Machine-learning estimates, not calculations

[ML-predicted r²SCAN+rVV10] Al(111)–LaInO3(010) interface (remark: this method failed a lab check: a work of adhesion's change between two substrates): reversible work per unit area to separate the interface into two free surfaces = 2.74 J m⁻²
[ML-predicted r²SCAN+rVV10] Pmmn Cu3Al(021) on P63/mmc Ta2GaC(0001): work per unit area to separate the interface into two free surfaces = 4.18 J m⁻²
[ML-predicted r²SCAN+rVV10] YbHg(111) on a MoP2(111) substrate: work per unit area to separate the interface into two free surfaces = 2.15 J m⁻²
[ML-predicted r²SCAN+rVV10] Gd2BiO2(001) on a ZnIn2Te4(100) substrate (remark: this method failed a lab check: work of separation): work per unit area to separate the interface into two free surfaces = 1.72 J m⁻²